ML-r2SCAN+rVV10 gives Te-Sb-Si glass (26 at.% Sb and 26 at.% Si, balance Te) (remark: a learned potential made the glass) a formation energy of 0.1 eV/atom.